Surrogate-model predictions

Formula, Method, Remark, Result
NbRh3(111) (Pm-3m) grown on V2AlC(0001) (P6_3/mmc), surrogate r²SCAN+rVV10, -, work of separation (WoS) 5.5 J m⁻²
P6/mmm NbAu2(10-10) on Pmmn Cu3Sn(001), surrogate r²SCAN+rVV10, -, work of separation (WoS) 3.32 J m⁻²
Cu3Sn(001) (Pmmn) grown on Nb3B2(111) (P4/mbm), surrogate r²SCAN+rVV10, -, work of separation (WoS) 3.5 J m⁻²
RuAl(110) on Ti5Si3(10−10) (Mn5Si3 structure), surrogate r²SCAN+rVV10, "this method has passed no lab check, and failed one on pairs that react", interfacial cleavage energy 4.9 J m⁻²
WS2(0001) (P6_3/mmc) grown on Rb2Se(110) (Fm-3m), surrogate r²SCAN+rVV10, -, work of separation (WoS) 0.3 J m⁻²
P63/mmc GaS(0001) on I4/mmm Ba2ZnN2(101), surrogate r²SCAN+rVV10, -, work of separation (WoS) 0.44 J m⁻²
interface between Au(111) and orthorhombic perovskite-structured CaTiO3(001), surrogate r²SCAN+rVV10, this method failed a lab check: a work of adhesion's change between two substrates, interfacial cleavage energy 0.71 J m⁻²
Nb2C(201) (Pnma) grown on V2B3(010) (Cmcm), surrogate r²SCAN+rVV10, -, work of separation (WoS) 5.61 J m⁻²
Fm-3m Ca(110) on Pnma MgB4(100), surrogate r²SCAN+rVV10, this method failed a lab check: work of separation, work of separation (WoS) 1.95 J m⁻²
RbSmO2(0001) (R-3m) grown on CsCuO(010) (Cmcm), surrogate r²SCAN+rVV10, -, work of separation (WoS) 0.47 J m⁻²
AlTi4N3(0001) (P6_3/mmc) grown on YH2(110) (Fm-3m), surrogate r²SCAN+rVV10, -, work of separation (WoS) 2 J m⁻²
NbN(100) (Fm-3m) grown on AgSbF6(100) (Ia-3), surrogate r²SCAN+rVV10, this method failed a lab check: work of separation, work of separation (WoS) 2.29 J m⁻²